Formula; Symmetry; Case; Functional; Remark; Result
AlMn2O5; Cmc21; -; ML-r²SCAN+U, with HSE06's ε∞; -; εs 11.2
P63/mmc BN(0001) on P3121 AlAsO4(01-12); -; -; ML-r²SCAN+rVV10; this method failed a lab check; work of separation W_sep 0.32 J/m^2
Ni3CuTe8 (nickel copper telluride); Pmma, no. 51; (011)-oriented surface; an ML model of the study of adsorption in HSE06 (starting from r²SCAN's structures); -; hybrid-DFT (HSE06) adsorption energy for *Cl 0.07 eV
amorphous 37.7P2O5·26.2B2O3·36.1SiO2; -; -; ML-r²SCAN+rVV10; a learned potential made the glass; Young modulus 50.0 GPa
AlAs0.875P0.125/In0.5Al0.25Ga0.25P heterojunction, (110) orientation, at the in-plane lattice constant of Ge; -; -; ML-HSE06 + spin-orbit coupling; this method failed a lab check; ΔEc (In0.5Al0.25Ga0.25P relative to AlAs0.875P0.125) 0.20 eV
melt-quenched amorphous Hf19.4Zr6.9Si4.3Ta2.3O67.1; -; -; ML-r²SCAN with HSE06's shift; "a learned potential made the glass; this method failed a lab check"; predicted Eg (Tauc) 5.22 eV
intermetallic Sc2MgSn2; Cmc2_1, no. 36; -; ML-r2SCAN meta-GGA; -; bulk modulus B 64 GPa
K2O(111) [Fm-3m] deposited on Si3N4(10-10) [P31c]; -; -; ML-r²SCAN+rVV10 with HSE06 band edges; -; ΔEv (K2O relative to Si3N4) 0.46 eV
SrBaSb2O6; R3, no. 146; -; ML-HSE06 hybrid DFT; -; predicted Eg 1.78 eV
intermetallic MgHf3Cu2Au18; Pmm2, no. 25; (001)-oriented surface; an ML model of the study of adsorption in HSE06+D4 (starting from r²SCAN's structures); -; ΔE_ads of Cl (HSE06-D4) -1.10 eV
Cs6Tl2Cu9AuF33; P21/m; -; ML-HSE06+D3; -; predicted Eg 3.36 eV
Cl2Te2O7; Imma, no. 74; -; ML-r²SCANh; -; εs 24.3